Estimated by a model fitted to DFT

R-3c Zr3O(10-11) on Pm-3m YbIn(100) by estimated r2SCAN+rVV10 -> W_sep 2.59 J m⁻²
Ni3Sn4(001) (C2/m)/ErMg(100) (Pm-3m) interface by estimated r2SCAN+rVV10 -> W_sep 2.77 J m⁻²
BaB2Se6(001) (Cmce)/CuAlSe2(110) (I-42d) interface by estimated r2SCAN+rVV10 -> W_sep 0.26 J m⁻²
GeTe(11-20) (R3m)/CeO2(111) (Fm-3m) interface by estimated r2SCAN+rVV10 -> W_sep 0.73 J m⁻²
Sn(101) (I41/amd)/Mg2Ge(110) (Fm-3m) interface by estimated r2SCAN+rVV10 (remark: this method failed a lab check: work of separation) -> W_sep 1.14 J m⁻²
TaB(010) (Cmcm)/CaCN2(01-12) (R-3m) interface by estimated r2SCAN+rVV10 (remark: this method failed a lab check: work of separation) -> W_sep 1.45 J m⁻²
Pt(110) (Fm-3m)/TaGe2(10-10) (P6222) interface by estimated r2SCAN+rVV10 -> W_sep 4.52 J m⁻²
YSi2(11-20) (P6/mmm)/Na2S(111) (Fm-3m) interface by estimated r2SCAN+rVV10 (remark: this method failed a lab check: work of separation) -> W_sep 0.45 J m⁻²
Zr3AlN(021) (Cmcm)/TiB(001) (Pnma) interface by estimated r2SCAN+rVV10 -> W_sep 4.51 J m⁻²
MgAl2O4(100) (Fd-3m)/Zn2SnO4(010) (Imma) [spinel (110)] interface by estimated r2SCAN+rVV10 -> W_sep 2.76 J m⁻²
PdGe(101) (Pnma)/ZrNi3(10-10) (P63/mmc) interface by estimated r2SCAN+rVV10 -> W_sep 3.36 J m⁻²
YB6(110) (Pm-3m)/PrScO3(001) (Pnma) interface by estimated r2SCAN+rVV10 (remark: this method failed a lab check: work of separation) -> W_sep 2.17 J m⁻²
Cu(111) on KTaO3(110) (cubic perovskite structure) by estimated r2SCAN+rVV10 (remark: this method failed a lab check: a work of adhesion's change between two substrates) -> W_sep 0.87 J m⁻²
PdCu3(110) (Pm-3m)/ScPt3(100) (Pm-3m) interface by estimated r2SCAN+rVV10 -> W_sep 3.38 J m⁻²
Pnma NiSi(001) on Pna21 ZnGeN2(100) by estimated r2SCAN+rVV10 (remark: this method failed a lab check: work of separation) -> W_sep 3.42 J m⁻²
Pnma Nb2C(100) on P42/mnm MgF2(110) by estimated r2SCAN+rVV10 (remark: this method failed a lab check: work of separation) -> W_sep 0.98 J m⁻²
WC(11-20) (P-6m2)/Th(100) (Fm-3m) interface by estimated r2SCAN+rVV10 -> W_sep 3.73 J m⁻²
B13C2(01-15) (R-3m)/Pa(110) (I4/mmm) interface by estimated r2SCAN+rVV10 -> W_sep 4.48 J m⁻²
MoP(0001) (P-6m2)/Ga2O3(0001) (R-3c) interface by estimated r2SCAN+rVV10 (remark: this method failed a lab check: work of separation) -> W_sep 2.2 J m⁻²
Ta2B(001) (I4/mcm)/PbS(110) (Fm-3m) interface by estimated r2SCAN+rVV10 (remark: this method failed a lab check: work of separation) -> W_sep 2.53 J m⁻²
Pbam Y4C5(110) on P63/mmc CuS(0001) by estimated r2SCAN+rVV10 -> W_sep 2.58 J m⁻²
F-43m GaAs(110) on I41/amd SrCu2O2(100) by estimated r2SCAN+rVV10 -> W_sep 0.7 J m⁻²
I4/mmm NbPd3(101) on F-43m ZnTe(110) by estimated r2SCAN+rVV10 (remark: this method failed a lab check: work of separation) -> W_sep 2.13 J m⁻²
P-3m1 Ag2F(10-10) on Pm-3m PrCd(100) by estimated r2SCAN+rVV10 -> W_sep 3.13 J m⁻²
TiGa3(112) (I4/mmm)/Gd2BiO2(001) (I4/mmm) interface by estimated r2SCAN+rVV10 -> W_sep 2.08 J m⁻²
La(0001) (P63/mmc)/Sb2Te(0001) (P-3m1) interface by estimated r2SCAN+rVV10 -> W_sep 2.01 J m⁻²
Ni3C(01-12) (R-3c)/TiGa3(101) (I4/mmm) interface by estimated r2SCAN+rVV10 -> W_sep 4.11 J m⁻²
NbIr3(110) (Pm-3m)/Na(100) (Im-3m) interface by estimated r2SCAN+rVV10 -> W_sep 2.08 J m⁻²
Cd(10-10) (P63/mmc)/PaIr3(110) (Pm-3m) interface by estimated r2SCAN+rVV10 -> W_sep 3.35 J m⁻²
Mo(110) (Im-3m)/ZrSi2(021) (Cmcm) interface by estimated r2SCAN+rVV10 -> W_sep 3.84 J m⁻²
TaNi2(110) (I4/mmm)/SiTe2(0001) (P-3m1) interface by estimated r2SCAN+rVV10 -> W_sep 2.45 J m⁻²
ZrC(100) (Fm-3m)/NaInSe2(11-20) (R-3m) interface by estimated r2SCAN+rVV10 (remark: this method failed a lab check: work of separation) -> W_sep 0.7 J m⁻²